Machine-learning estimates, not calculations

Calculations on B_i, q = +1 in ZnO (wurtzite) with ML-estimated HSE06 yield a migration barrier of 1.14 eV. Calculations on F on O's site next to Fe on Hf's site in monoclinic HfO2 [P21/c] with ML-estimated HSE06 (remark: shallow levels aren't counted) yield a ε(0/-1) above the valence band maximum of 2.98 eV. Calculations on Be at a Ga site next to C replacing a Ga atom in zinc-blende GaAs with ML-HSE06 yield a binding energy (positive if they attract) (Fermi level at mid-gap) of 0.25 eV. With ML-predicted HSE06, we obtain for a complex of a vacancy on the O sublattice and substitutional Zn on the Hf site at nearest-neighbour separation in HfZrO4 [Pc] (an ordered alloy) a pair binding energy (Zn_Hf(0) + v_O(+2) → Zn_Hf–v_O(+2)) of 1.38 eV. Calculations on the Cr_i-F_i complex in rutile TiO2 [P42/mnm] with ML-HSE06 (remark: shallow levels aren't counted) yield a (+4/+3) level measured from the valence band maximum of 0.25 eV. Calculations on Ti at a site normally held by Al and the Sn-on-Al substitution on neighbouring sites in θ-Al2O3 with ML-estimated HSE06 (remark: shallow levels aren't counted) yield a ε(+1/0) measured down from the conduction band edge of 1.63 eV. With ML-HSE06, we obtain for Ta on La's site next to Y on La's site in hexagonal La2O3 [P-3m1] (remark: shallow levels aren't counted) a transition level for 0/-2 relative to the VBM of 5 eV. Calculations on substitutional Ti on the Ce site paired with the Sc-on-Ce substitution at nearest-neighbour distance in fluorite CeO2 with estimated HSE06 (remark: shallow levels aren't counted) yield a transition level above valence band (0/-1) of 0.96 eV.